Surrogate-model predictions

zinc-blende ZnS, complex of an interstitial Be atom and the S vacancy at nearest-neighbour separation; estimated HSE06 (remark: shallow levels aren't counted); (+2/0) level measured from the valence band maximum 2.07 eV
monoclinic HfO2 [P21/c], interstitial K and the Nb_Hf substitutional defect side by side; ML-estimated HSE06 (remark: shallow levels aren't counted); ε(0/-1) above the valence band maximum 5.65 eV